Estimates, from a fitted model

For each compound: ML-estimated enthalpy of formation [eV/at.]; ML-estimated compression modulus [GPa]
Zn2Al4Hf2SiC5: -0.47, 160
Ba0.7Sr0.3F2: -4.19, 59
GaZn6Sb5: -0.14, 53
tetragonal MoNiZn2O6 (space group I4/m): -1.76, 150
cubic Eu0.8Ba0.2O (space group Fm-3m): -3.13, 100
Rb10Mg3H16: -0.30, 13
rhombohedral GaLuO3 (space group R-3c): -3.09, 190
Zn1.5Co0.5Si: -0.21, 120
Ca5Sn3 (space group P63/mcm): -0.70, 38
H2Se4INO3: -0.29, 16
NiPr2SrO5: -2.98, 120
CrTeO5: -1.52, 79
dysprosium(III) selenide: -2.10, 71
Al14Eu13: -0.41, 37
FeLiS2: -0.92, 45
Cu2ZrKF9: -2.90, 37